Output of a DFT surrogate for materials that may not exist (not first-principles results):

Calculations on Pm on Nb's site in Nb2O5 (C2/m) (in the growth that favours it most) with ML-r2SCAN with HSE06 band edges (remark: further charges may be stable) yield a formation energy (EF = Eg/2) of 3.4 eV.
Calculations on a gallium-on-germanium substitution (Ga(Ge)) in CdCu₂GeSe₂S₂ (Fmm2, No. 42) (Δμ at the growth limit of lowest defect ΔHf) with ML-r2SCAN with HSE06 band edges (remark: further charges may be stable) yield a formation energy (EF = Eg/2) of 0.5 eV.
Calculations on a rubidium-on-indium substitution (Rb(In)) in InKFr₂Cl₆ (Fm3̄m, No. 225) with an ML model of the study of a defect (r2SCAN+rVV10, against HSE06's band edges, with one trapped carrier's self-interaction removed) (remark: further charges may be stable) yield a ΔHf of the defect at EF = E_VBM + Eg/2 in its most favorable growth limit of 2.2 eV.
With an ML model of the study of a defect (r2SCAN, against HSE06's band edges), we obtain for a nitrogen-on-sulfur substitution (N(S)) in ordered GeSe₀.₇₅S₀.₂₅ (Pmn2₁, No. 31) (remark: further charges may be stable) a ΔHf of the defect at EF = E_VBM + Eg/2 in its most favorable growth limit of 1.6 eV.
With ML-r2SCAN with HSE06 band edges, we obtain for Cl on O's site in Mg3(BO3)2 (Pnnm) (in the growth that favours it most) (remark: further charges may be stable) a formation energy (EF = Eg/2) of 2.6 eV.
With an ML model of the study of a defect (r2SCAN, against HSE06's band edges), we obtain for the cadmium interstitial (Cdᵢ) in TiK₂H₂F₈ (P2₁/c, No. 14) (remark: further charges may be stable) a ΔHf of the defect at EF = E_VBM + Eg/2 in its most favorable growth limit of -0.1 eV.
Calculations on the zinc interstitial (Znᵢ) in GaIn₂AuO₅ (P3̄m1, No. 164) with an ML model of the study of a defect (r2SCAN, against HSE06's band edges) (remark: further charges may be stable) yield a ΔHf of the defect at EF = E_VBM + Eg/2 in its most favorable growth limit of 3.2 eV.
With ML-r2SCAN with HSE06 band edges, we obtain for interstitial carbon (Cᵢ) in NiCO₃ (Pnma, No. 62) (Δμ at the growth limit of lowest defect ΔHf) (remark: further charges may be stable) a formation energy (EF = Eg/2) of 5.7 eV.
With ML-r2SCAN with HSE06 band edges, we obtain for a barium-on-copper antisite (Ba(Cu)) in Sn₂Cu₄BaPoS₈ (I4̄2m, No. 121) (Δμ at the growth limit of lowest defect ΔHf) (remark: further charges may be stable) a formation energy (EF = Eg/2) of 1.9 eV.
With ML-r2SCAN+rVV10 with HSE06 band edges, we obtain for interstitial H in InAlAs2 (P-4m2) (in the growth that favours it most) (remark: further charges may be stable) a formation energy (EF = Eg/2) of 1.9 eV.
With ML-r2SCAN with HSE06 band edges, we obtain for a niobium-on-sodium antisite (Nb(Na)) in NbNa₃O₄ (I4̄3m, No. 217) (Δμ at the growth limit of lowest defect ΔHf) (remark: further charges may be stable) a formation energy (EF = Eg/2) of -0.7 eV.
With ML-r2SCAN with HSE06 band edges, we obtain for interstitial sulfur (Sᵢ) in Ga₂CuNiS₄ (I4̄, No. 82) (Δμ at the growth limit of lowest defect ΔHf) (remark: further charges may be stable) a formation energy (EF = Eg/2) of 2.4 eV.